Surrogate-model predictions

crystal, functional, remark, work of separation [J m-2]
cubic CuI(110)/orthorhombic Sc2S3(001) stack, surrogate r2SCAN+rVV10, -, 0.5
Cmcm ZrSi2(021) on Fm-3m Li2Te(111), surrogate r2SCAN+rVV10, this method failed a lab check: work of separation, 0.5
cubic Ca(100)/cubic NdSe(100) stack, surrogate r2SCAN+rVV10, -, 0.8
cubic TiN(100)/orthorhombic TlF3(010) stack, surrogate r2SCAN+rVV10, this method failed a lab check: work of separation, 4.1
palmierite-type Sr3V2O8(01-12)/orthorhombic LaGaO3(100) stack, surrogate r2SCAN+rVV10, -, 1.5
cubic Pd3Sn(111)/bcc Cr(111) stack, surrogate r2SCAN+rVV10, -, 3.4
fcc Cu(110)/vacancy-ordered double perovskite Cs2ZrCl6(100) stack, surrogate r2SCAN+rVV10, this method failed a lab check: work of separation, 0.3
tetragonal NbP(001)/cubic NaF(100) stack, surrogate r2SCAN+rVV10, this method failed a lab check: work of separation, 1.2
marcasite-type NiSb2(010)/cubic YH2(111) stack, surrogate r2SCAN+rVV10, -, 1.4
K(110) on ZrO2(−111) (baddeleyite structure), surrogate r2SCAN+rVV10, this method failed a lab check: a work of adhesion's change between two substrates, 0.6
I41/amd Mo2N(001) on I4/mmm Y2BiO2(001), surrogate r2SCAN+rVV10, -, 2.2
tetragonal BaNb7O9(001)/rhombohedral KYS2(0001) stack, surrogate r2SCAN+rVV10, this method failed a lab check: work of separation, 0.3
cubic V3Si(110)/orthorhombic Ag2SeO4(011) stack, surrogate r2SCAN+rVV10, this method failed a lab check: work of separation, 5.1
Ca(111) deposited on antifluorite-type Li2O(110), surrogate r2SCAN+rVV10, this method failed a lab check: a work of adhesion's change between two substrates, 0.9
Fd-3m LaRh2(100) on Pm-3m SrTiO3(100), surrogate r2SCAN+rVV10, this method failed a lab check: work of separation, 2.2
cubic CoCr2O4(110)/tetragonal AlInAs2(100) [zincblende (110)] stack, surrogate r2SCAN+rVV10, -, 2
monoclinic TaTe2(20-1)/cubic ErNiSb(110) stack, surrogate r2SCAN+rVV10, this method failed a lab check: work of separation, 1
Ba(110) on B-ended AlB2(0001) (aluminium diboride structure), surrogate r2SCAN+rVV10, "this method has passed no lab check, and failed one on pairs that react", 2.5
Pt(111) deposited on orthorhombic perovskite-type CaZrO3(001), surrogate r2SCAN+rVV10, this method failed a lab check: a work of adhesion's change between two substrates, 1.4
inverse perovskite Ti3InN(100)/orthorhombic PtGe(011) stack, surrogate r2SCAN+rVV10, -, 3
tetragonal V8N(100)/rhombohedral Bi4Te3(10-14) stack, surrogate r2SCAN+rVV10, this method failed a lab check: work of separation, 2.8
cubic LaPb3(111)/cubic Mo3Si(111) stack, surrogate r2SCAN+rVV10, -, 2.5
SnSe(010) (Cmcm)/trigonal MgCl2(0001) stack, surrogate r2SCAN+rVV10, -, 0.2
orthorhombic HfSi2(001)/body-centered cubic Nb(110) stack, surrogate r2SCAN+rVV10, -, 3.8
cubic Cu3NbSe4(100)/tetragonal BaTiO3(100) stack, surrogate r2SCAN+rVV10, -, 0.9
orthorhombic BiInO3(010)/monoclinic BiSe2(100) stack, surrogate r2SCAN+rVV10, -, 1.1
Im-3m W(110) on Immm V3B4(110), surrogate r2SCAN+rVV10, -, 5.2
body-centered cubic Nb(110)/hexagonal AlB2(10-11) stack, surrogate r2SCAN+rVV10, -, 4.8
hexagonal Ti(10-10)/rhombohedral Sb2Te2Se(0001) stack, surrogate r2SCAN+rVV10, this method failed a lab check: work of separation, 2.7
hexagonal Tb(0001)/tetragonal WSi2(001) stack, surrogate r2SCAN+rVV10, -, 3.7
Pm-3m FeCo(110) on I41/amd Sn(100), surrogate r2SCAN+rVV10, -, 2.8
cubic YPt3(100)/tetragonal Ti5Te4(110) stack, surrogate r2SCAN+rVV10, -, 2.3